* KSrF$_{3}$ (Pnma, no. 62), native F interstitial ($\mathrm{F_{i}}$), growth conditions giving the lowest defect formation energy: ML-r2SCAN with HSE06 band edges (remark: further charges may be stable) formation energy (E$_{F}$ = E$_{g}$/2) -0.9 eV
* La$_{2}$Cd$_{3}$Sc$_{5}$(001) surface (Pca2$_{1}$, no. 29): ML-r2SCAN meta-GGA vacuum work function 3.1 eV
* amorphous Ge-S-Te-Ga (29 at.% S, 15 at.% Te and 6 at.% Ga, balance Ge): ML-r2SCAN+D3 (remark: a learned potential made the glass) estimated gap without tail states 1.3 eV
* amorphous Zn50Mg44Ga6 oxide: ML-r2SCAN meta-GGA (remark: a learned potential made the glass) ε(0) 11